Estimates, from a fitted model

# ML-estimated bulk modulus [GPa]; ML-estimated Debye temperature [kelvins]; ML-estimated H_V [GPa]; ML-estimated melting point [K]; ML-estimated thermal conductivity [W/mK]
Zr0.8Sn2.2Ni2 129 320 6.6 1426 16.7
Mn2SiNi3Sn 131 340 5.3 1308 13.6
P2/c Nd7S6Br9 39.5 200 1.6 1349 1.01
ZnI1.2Cl0.8O6 22.4 240 2.2 591 1.09
ErAgS2 65 220 1.6 1483 1.10
Na3.5K0.5TiO4 53 430 2.9 1247 1.80
Nd2ZnTiO6 158 440 9 2000 2.53
CuPd3 177 290 1.4 1526 84
Co0.32Ni0.68TeMoO6 64 350 4.4 1106 1.79
In2SrAl2O7 125 440 7.5 1987 3.52
VSiS 124 580 6.2 1679 8.5
NiSnBr6 15.6 150 1.0 623 0.95
DyCrSb2 76 250 3.2 1625 10.1
P-31c CsAgGe2N2 44.7 230 4.6 981 2.20
Cd0.59Mg0.41CO3 103 480 3.6 1284 3.80
H2CaS2 20.8 280 1.4 847 7.1
Mg0.49Fe0.51O 153 620 6.2 2060 7.9
Pmmn La2Os 44.6 150 2.2 1266 4.58
Ti2SnSi 119 420 7.1 1681 16.2
NdMgAl2B3O10 173 680 14 1577 4.89
La6S4N3Cl 68 270 4.5 1837 1.78
NiPd5 188 300 1.2 1588 74
Mg8Ir5 113 280 6.1 1443 21.9
GeBrF 16.6 160 1.1 438 1.12